ML-r2SCAN gives a (0001) slab of CaMn6Ge6 [P6/mmm] a surface energy of 1.36 J/m^2.
ML-r2SCAN predicts that the (131) surface of In2CoPt7 [Cmmm] has a surface energy of 1.52 J/m^2.
ML-r2SCAN+rVV10 predicts that a (3-1-21) slab of AgCu3Ge8 [R-3] has a surface energy of 0.89 J/m^2.
ML-r2SCAN predicts that a (40-1) slab of Co2PdPt8 [C2/m] has a surface energy of 1.86 J/m^2.
ML-r2SCAN+D4 gives a (101) slab of In2Te2S [C2/m] a surface energy of 0.24 J/m^2.
ML-r2SCAN gives a (0001) slab of MgZnGe [P63/mmc] a surface energy of 0.60 J/m^2.
ML-r2SCAN predicts that a (20-1) slab of CaSn7Nb8O28 [C2] has a surface energy of 0.61 J/m^2.
ML-r2SCAN predicts that a (10-10) slab of Mg2Pd6Te [P-62m] has a surface energy of 1.08 J/m^2.
ML-r2SCAN predicts that a (1-10) slab of BaNb2F12 [P1] has a surface energy of 0.15 J/m^2.
ML-r2SCAN+rVV10 predicts that a (0001) slab of Cd2In4Cr3S12 [P-3m1] has a surface energy of 0.22 J/m^2.
ML-r2SCAN+rVV10 gives a (110) slab of Ir2Sb2PoS [P21] a surface energy of 1.27 J/m^2.
ML-r2SCAN predicts that the (111) surface of CrNiRuGa [F-43m] has a surface energy of 2.39 J/m^2.